At the ML-HSE06 with spin–orbit coupling level, the interface of In0.125Ga0.875As0.75Sb0.25 with GaAs0.375Sb0.625 on InP(110) (remark: this method failed a lab check) shows a conduction band discontinuity ΔEc (positive if higher in GaAs0.375Sb0.625) of 0.40 eV. At the ML-HSE06 with spin–orbit coupling level, the interface of Mg0.375Cd0.125Zn0.5O with Al0.75Ga0.25N on Al0.75Ga0.25N(0001) (remark: this method failed a lab check) shows a conduction band discontinuity ΔEc (positive if higher in Al0.75Ga0.25N) of 1.22 eV. According to ML-HSE06 with spin–orbit coupling, the interface of In0.5Al0.5As with In0.4375Al0.4375Ga0.125As0.875P0.125 on InP(110) (remark: this method failed a lab check) has a conduction band discontinuity ΔEc (positive if higher in In0.4375Al0.4375Ga0.125As0.875P0.125) of -0.07 eV. At the ML-HSE06 with spin–orbit coupling level, the interface of In0.5625Al0.4375As with Al0.5Ga0.5As0.375Sb0.625 on InP(110) (remark: this method failed a lab check) shows a conduction band discontinuity ΔEc (positive if higher in Al0.5Ga0.5As0.375Sb0.625) of 0.49 eV.